Compound  Space group  Functional  Resistivity ρ at 300 K [μΩ-cm]
La₃Mg₁₁Zr₂Co₂Ru  Cmmm  ML-r2SCAN  71